Machine-learning estimates for possibly hypothetical materials (not calculations)

According to ML-r2SCAN, amorphous Sb62Al33Sr5 oxynitride with 23% N (remark: a learned potential made the glass) has a predicted E_g including tail states of 2.28 eV. At the ML model of the study of a defect (r2SCAN+rVV10, against HSE06's band edges) level, H_i in orthorhombic InSiAs (space group Imm2) (remark: further charges may be stable) shows a defect formation energy for a midgap Fermi level, minimized over the allowed atomic chemical potentials of 1.59 eV. According to ML-r2SCAN, monoclinic Ni2Pt (space group P2/m) has a predicted VBM–CBM gap of 0.00 eV. According to ML-r2SCAN, the Ti2Ga/SiGe(001) metal-semiconductor junction has a specific interface energy γ_i of 0.39 J m-2.